Surrogate-model predictions

surrogate DFT-HSE06 gives Cᵢ migration in CdTe (cadmium telluride) (q=+2) a migration barrier of 0.94 eV.

ML-predicted DFT-HSE06 gives Y on Ga's site next to interstitial Ga in wurtzite GaN (space group P63mc) (remark: shallow levels aren't counted) a transition level below conduction band (+1/-1) of 0.1 eV.

ML-predicted DFT-HSE06 predicts that substitutional sulfur complexed with a nickel interstitial defect in Ge (germanium) has a binding energy (positive if they attract) (Fermi level at the conduction band's bottom) of 0.46 eV.

ML-DFT-HSE06 gives a magnesium substitutional on gallium complexed with a tellurium substitutional on oxygen in monoclinic InGaZnO₄ (IGZO) (space group P2/m, no. 10) (an ordered alloy) (remark: shallow levels aren't counted) a transition level above valence band (+3/+1) of 0.91 eV.

estimated DFT-HSE06 gives a gallium substitutional on aluminum complexed with a nickel interstitial defect in AlN (aluminum nitride) (remark: shallow levels aren't counted) a transition level above valence band (+2/+1) of 1.2 eV.

ML-predicted DFT-HSE06 predicts that a carbon substitutional on arsenic complexed with a strontium substitutional on gallium in GaAs (gallium arsenide) has a binding energy (positive if they attract) (C_As(-1) + Sr_Ga(-1) → C_As–Sr_Ga(-2)) of 0.03 eV.

ML-predicted DFT-HSE06 gives a beryllium substitutional on silicon complexed with a carbon substitutional on silicon in beta-silicon nitride (space group P6₃/m, no. 176) a binding energy (positive if they attract) (Be_Si(0) + C_Si(+1) → Be_Si–C_Si(+1)) of 1.35 eV.

ML-DFT-HSE06 gives a carbon antisite on the silicon site complexed with a zirconium substitutional on carbon in 4H-silicon carbide (remark: shallow levels aren't counted) a transition level below conduction band (+1/0) of 1.53 eV.

ML-predicted DFT-HSE06 predicts that a zirconium substitutional on zinc complexed with a fluorine interstitial defect in zinc blende ZnS (space group F4̄3m, no. 216) has a binding energy (positive if they attract) (Zr_Zn(+2) + F_i(-1) → Zr_Zn–F_i(+1)) of 1.25 eV.

ML-predicted DFT-HSE06 gives a boron substitutional on strontium complexed with a germanium substitutional on titanium in tetragonal strontium titanate (remark: shallow levels aren't counted) a transition level above valence band (+1/-1) of 3.17 eV.

ML-estimated DFT-HSE06 gives a silver substitutional on gallium complexed with a titanium substitutional on gallium in CuAu-I ordered In₀.₅Ga₀.₅As (an ordered alloy) a binding energy (positive if they attract) (Ag_Ga(-2) + Ti_Ga(+1) → Ag_Ga–Ti_Ga(-1)) of 0.56 eV.

ML-predicted DFT-HSE06 gives a fluorine interstitial defect complexed with a hydrogen interstitial defect in ferroelectric orthorhombic hafnium oxide (remark: shallow levels aren't counted) a transition level above valence band (+1/0) of 0.91 eV.

ML-predicted DFT-r2SCAN gives vacancy-mediated manganese diffusion on the carbon sublattice in cubic TaC (tantalum carbide) (space group Fm3̄m, no. 225) (rock-salt) a migration barrier of 4.07 eV.

estimated DFT-HSE06 gives a hydrogen interstitial defect complexed with a sodium interstitial defect in alpha-quartz silica (remark: shallow levels aren't counted) a transition level above valence band (+2/0) of 3.68 eV.

estimated DFT-HSE06 predicts that interstitial Fe next to interstitial Fe in 2H-WSe2 (space group P63/mmc) (remark: shallow levels aren't counted) has a transition level below conduction band (+1/0) of 0.15 eV.

ML-predicted DFT-HSE06 gives a calcium substitutional on indium complexed with a selenium substitutional on phosphorus in InP (indium phosphide) a binding energy (positive if they attract) (between neutral defects) of 1.9 eV.

ML-predicted DFT-HSE06 gives a calcium substitutional on gallium complexed with a magnesium substitutional on gallium in monoclinic gallium oxide a binding energy (positive if they attract) (Fermi level at the host's own trapped hole's level) of 0.57 eV.

ML-DFT-HSE06 predicts that an arsenic substitutional on silicon complexed with a sulfur substitutional on germanium in zinc blende Si₀.₅Ge₀.₅ (an ordered alloy) has a binding energy (positive if they attract) (Fermi level at mid-gap) of 0.76 eV.

ML-predicted DFT-HSE06 gives a barium substitutional on aluminum complexed with a silicon substitutional on aluminum in theta-alumina (remark: shallow levels aren't counted) a transition level above valence band (+2/+1) of 0.66 eV.

ML-DFT-HSE06 gives a magnesium vacancy defect complexed with a fluorine interstitial defect in MgO (magnesium oxide) (remark: shallow levels aren't counted) a transition level above valence band (0/-1) of 1 eV.

estimated DFT-r2SCAN gives Re migration by the interstitial mechanism in BN (space group F-43m) (zinc-blende, charge +1) a migration barrier of 2.2 eV.

ML-estimated DFT-HSE06 gives Wᵢ migration in monoclinic ZrO₂ (zirconia) (space group P2₁/c, no. 14) (monoclinic, q=+3) a migration barrier of 2.68 eV.

estimated DFT-HSE06 predicts that a carbon substitutional on sulfur complexed with a silicon substitutional on tungsten in tungstenite (tungsten disulfide) (space group P6₃/mmc, no. 194) (remark: shallow levels aren't counted) has a transition level above valence band (0/-1) of 0.36 eV.

ML-predicted DFT-r2SCAN predicts that P migration by the interstitial mechanism in AlAs (space group F-43m) (zinc-blende, charge +1) has a migration barrier of 0.82 eV.

ML-predicted DFT-HSE06 gives N on O's site next to Sr on Sn's site in α-SnO (space group P4/nmm) a binding energy (positive if they attract) (N_O(-1) + Sr_Sn(0) → N_O–Sr_Sn(-1)) of -0.19 eV.

ML-predicted DFT-HSE06 gives a chromium interstitial defect complexed with a chromium interstitial defect in cubic C (carbon) (space group Fd3̄m, no. 227) a binding energy (positive if they attract) (Fermi level at the conduction band's bottom) of 2.71 eV.

ML-estimated DFT-HSE06 gives Sn on Si's site next to interstitial Ni in HfSiO4 (space group I41/amd) (remark: shallow levels aren't counted) a transition level above valence band (+2/+1) of 2.4 eV.

surrogate DFT-HSE06 predicts that F on O's site next to In on Si's site in Si2N2O (space group Cmc21) has a binding energy (positive if they attract) (between neutral defects) of 5.37 eV.

ML-DFT-HSE06 gives a lutetium substitutional on molybdenum complexed with a phosphorus substitutional on sulfur in molybdenite (molybdenum disulfide) (space group P6₃/mmc, no. 194) (remark: shallow levels aren't counted) a transition level above valence band (-1/-2) of 0.63 eV.

estimated DFT-HSE06 gives a magnesium substitutional on tin complexed with a scandium substitutional on tin in rutile tin dioxide a binding energy (positive if they attract) (between neutral defects) of 1.23 eV.

ML-predicted DFT-r2SCAN gives Sᵢ migration in cubic Y₂O₃ (yttrium oxide) (space group Ia3̄, no. 206) (bixbyite, q=0) a migration barrier of 1.31 eV.

estimated DFT-HSE06 gives a nitrogen substitutional on oxygen complexed with a sodium interstitial defect in ZnO (zinc oxide) a binding energy (positive if they attract) (N_O(-1) + Na_i(+1) → N_O–Na_i(0)) of 0.67 eV.